Properties predicted by machine learning for real and hypothetical materials (not calculations)

We ran ML-r2SCAN on MgPdF4 (P213, No. 198) and found that its m_e* is 20.2 m_0. We ran ML-r2SCAN on Sr3Sc3Cd4Ag2F24 (P-1, No. 2) and found that its m_e* is 4.6 m_0. We ran an ML model of a dielectric-dependent hybrid with spin–orbit coupling on Sr0.5Pb0.5Sn0.75Ti0.25O3/Sr0.5Pb0.5TiO3 on NdGaO3(001) (remark: this method failed a lab check) and found that its electron barrier from Sr0.5Pb0.5Sn0.75Ti0.25O3 into Sr0.5Pb0.5TiO3 is -1.09 eV. We ran ML-r2SCAN+rVV10 on amorphous 63Nb2O5·22.2Ta2O5·14.8WO3 (remark: a learned potential made the glass) and found that its mass density ρ_m is 4.92 g cm⁻³.